Hf₃TiC₄ (221) surface (Pm3̄m, cubic) by ML-RPBE → adsorption energy of H by RPBE -0.73 eV
delta-niobium nitride (221) surface by an ML model of the study of adsorption in HSE06 (starting from r2SCAN's structures) → adsorption energy of H by HSE06 -0.50 eV